A15 tungsten, dilute Ga impurity | ML-r2SCAN | solution energy relative to the elemental solute: 0.5 eV
interface between Pd(001) and WO3(010) | ML-r2SCAN+rVV10 with HSE06 band edges | n-type Schottky barrier height: 0.1 eV
tetragonal YPdPt6Al4 (I-4m2), Pt–Y exchange defect, charge: 0 | ML-r2SCAN | close anti-site pair energy: 3.1 eV
cubic PdBiSb (P2_13) | ML-r2SCAN | rigidity modulus: 32 GPa
Ca2Al16AgPd8 (Immm), (001) surface | ML-r2SCAN | WF: 3.7 eV
SrEuAl2Re2Ge2 (Pnma) | ML-r2SCAN | estimated electronic band gap: 0.0 eV
triclinic K5Tl2Sn6I3F16 (P1) | ML-r2SCAN+rVV10 | formation enthalpy: -2.3 eV atom⁻¹
a-La0.5Y0.43Si0.07O1.54 | ML-r2SCAN (remark: a learned potential made the glass) | static dielectric constant ε_0: 22
Hf(0001) on YVO4(110) (zircon structure) | ML-r2SCAN+rVV10 with HSE06 band edges | n-type Schottky barrier height: 0.3 eV
orthorhombic Zr2CuIr3Si4 (Imm2) | ML-r2SCAN | free-carrier plasma frequency: 3.3 eV
monoclinic Mg5Zn2O7(100) slab (P2_1), from the bulk band edges | ML-r2SCAN | ionization energy: 6.0 eV
La5Pt2In (I4/mcm) | ML-r2SCAN | free-carrier plasma frequency: 2.1 eV
orthorhombic AuAlF8(010) slab (Pccn), from the bulk band edges | ML-r2SCAN | ionization energy: 10.4 eV
amorphous Zr76Nb24 | ML-r2SCAN (remark: a learned potential made the glass; the modulus is about 15% above a fully relaxed glass's) | Young's modulus (Y): 66 GPa
Li2HfZrMo2O8 (P4122) | ML-r2SCAN+U | rigidity modulus: 48 GPa
monoclinic Al3AsSe2S (Cm), T = 300 K | ML-r2SCAN+rVV10 | lattice thermal conductivity κ_l in the absence of isotopic disorder: 15 W/mK
hexagonal Ca6InN5 (P6_3/mcm) | ML-r2SCAN | hole effective mass: 3 m_0
monoclinic Li2HPO3·H2O (P2_1/c) | ML-r2SCAN+rVV10 (remark: without LO-TO splitting) | highest Γ-point phonon frequency: 3195 cm-1
Mn7Nb14Sn2Pt3W7 (P2/c) | ML-r2SCAN | free-carrier plasma frequency: 2.2 eV
amorphous W89Y11 oxide | ML-r2SCAN+rVV10 (remark: a learned potential made the glass) | ΔE_f: -2.4 eV atom⁻¹
rhombohedral Ce4Ni4P2H9 (R3m) | ML-r2SCAN | estimated electronic band gap: 0.0 eV
Ca4Ta2TiSi8N18 (P-1) | ML-r2SCAN | high-frequency dielectric constant ε_∞ (r2SCAN): 5.3
a-Ta0.6Bi0.24Zn0.1Al0.06O2.05 | ML-r2SCAN with HSE06's shift (remark: a learned potential made the glass; this method failed a lab check) | estimated optical band gap (Tauc): 4.3 eV
rhombohedral Fr3Sc2BiO4 (R-3c) | ML-HSE06 | estimated electronic band gap: 0.9 eV